Surrogate-model predictions

| compound | theory | remark | interface separation energy [J m-2] |
|---|---|---|---|
| TbAsO4 (110) on a PtS (110) substrate | estimated r2SCAN+rVV10 | - | 0.66 |
| CoSi2 (111) on a Rb2TeCl6 (111) substrate | estimated r2SCAN+rVV10 | this method failed a lab check: work of separation | 0.35 |
| Pt2B (10-10) on a Sr3BiN (110) substrate | estimated r2SCAN+rVV10 | this method failed a lab check: work of separation | 1.41 |
| Ni3Si (110) on an AgCuS (010) substrate | estimated r2SCAN+rVV10 | this method failed a lab check: work of separation | 2.67 |
| Ti2Se (100) on an InBi (001) substrate | estimated r2SCAN+rVV10 | - | 1.82 |
| ZnIn2Se4 (100) on a SiGe (110) substrate | estimated r2SCAN+rVV10 | - | 1.11 |
| RbHoSe2 (0001) on a KInTe2 (100) substrate | estimated r2SCAN+rVV10 | - | 0.29 |
| WB2 (0001) on an Ag (111) substrate | estimated r2SCAN+rVV10 | - | 3.4 |